{"formula": "orthorhombic Pd3Cu2Au3", "sg": "Immm", "xc": "ML-r2SCAN", "volume-normalized absorption cross section of a small nanosphere in water (700–1350 nm) [μm²/μm³]": 4.8}
{"formula": "triclinic Au13Al2", "sg": "P-1", "xc": "ML-r2SCAN", "maximum plasma frequency [eV]": 6.7}
{"formula": "amorphous Al0.64Lu0.36O1.5", "xc": "ML-r²SCAN+rVV10", "remark": "a learned potential made the glass", "mean bond length [Å]": 2.00}
{"formula": "CrCuZn", "sg": "C2/m", "xc": "ML-r2SCAN", "optical reflectivity R at 650 nm [%]": 57}
{"formula": "trigonal Cu19Sn20I", "sg": "P3m1", "xc": "ML-r²SCAN+rVV10", "optical reflectivity R at 650 nm [%]": 72}
{"formula": "monoclinic Cr5Pd", "sg": "C2/m", "xc": "ML-r2SCAN", "longitudinal wave velocity [km s⁻¹]": 5.5}
{"formula": "Sn2Bi4As", "sg": "Fmmm", "xc": "ML-r²SCAN+rVV10", "ε_2 at 2 eV excluding the intraband (Drude) term": 19}
{"formula": "Ba2CuH5", "sg": "Cc", "xc": "ML-r²SCAN shifted to the HSE06 gap", "estimated onset–gap separation (E_onset − E_gap) [eV]": 0.19}
{"formula": "La2TaSc3As4", "sg": "P-4m2", "xc": "ML-r2SCAN", "remark": "probably metallic, and in good metals electrons carry most of the heat", "minimum lattice thermal conductivity κ_min [W m⁻¹ K⁻¹]": 0.71}
{"formula": "triclinic C10H11V3O2", "sg": "P-1", "xc": "ML-r²SCAN+rVV10 shifted to the HSE06 gap", "estimated onset–gap separation (E_onset − E_gap) [eV]": 0.04}
{"formula": "orthorhombic SrPdGa2", "sg": "Immm", "xc": "ML-r2SCAN", "volume-normalized absorption cross section of a small nanosphere in water (400–700 nm) [μm²/μm³]": 25}
{"formula": "orthorhombic CsGe2Se3", "sg": "Pnma", "xc": "ML-r²SCAN+rVV10", "effective mass of electrons along the crystallographic c axis [m0]": 1.1}